A fitted model's guesses for known or invented materials (not calculations)

tetragonal Ti3Ir12Ga in #123; ML-DFT-r2SCAN; ω_p,max 5.02 eV
orthorhombic SrRhAs in #74; ML-DFT-r2SCAN; ρλ product along the least favorable axis 34.9 ×10⁻¹⁶ Ω m²
orthorhombic RbHSeN2 in #52; ML-DFT-r2SCAN; elastic stiffness constant C11 34 GPa
CaCu3Mn3TiO12 in R-3; ML-r²SCAN+U; elastic stiffness constant C11 390 GPa